Surrogate-model predictions

| Formula | Space group | System | Theory | Remark | Result |
|---|---|---|---|---|---|
| amorphous Co₃₈Fe₁₉La₂₇Nb₁₆ | - | - | ML-r²SCAN | a learned potential made the glass; the modulus is about 15% above a fully relaxed glass's | tensile modulus 58 GPa |
| Ti2Co | P63/mmc | (11-20) surface | ML-r²SCAN | - | WF 4.2 eV |
| 1T-TaSe₂/1L SnO contact | - | - | ML-r2SCAN+rVV10 | - | unrelaxed W_sep 0.2 J/m2 |
| BaTiO₃–CaTi₀.₇₅Hf₀.₂₅O₃ heterointerface on NaNbO₃(001) | - | - | an ML model of a dielectric-dependent hybrid+SOC | this method failed a lab check | hole barrier from BaTiO₃ into CaHf₀.₂₅Ti₀.₇₅O₃ 0.5 eV |
| In0.9375Ga0.0625As0.9375Sb0.0625/Al0.375Ga0.625Sb on InAs0.9375Sb0.0625(001) | - | - | ML-HSE06+SOC | this method failed a lab check | hole barrier from In₀.₉₃₇₅Ga₀.₀₆₂₅As₀.₉₃₇₅Sb₀.₀₆₂₅ into Al₀.₃₇₅Ga₀.₆₂₅Sb -0.4 eV |
| monolayer Bi2Te3 on Zn(10-10) | - | - | ML-r2SCAN+rVV10 with HSE06 band edges | this method failed a lab check | n-type Schottky barrier -0.6 eV |
| W₂Be₃Si | P4₃32 | - | ML-r²SCAN | - | shear modulus μ 167 GPa |
| LiCuCO₃ | P2₁/c | copper-site zinc (ZnCu) | ML-r2SCAN with HSE06 band edges | further charges may be stable | (−/0) charge transition level above the VBM 2.0 eV |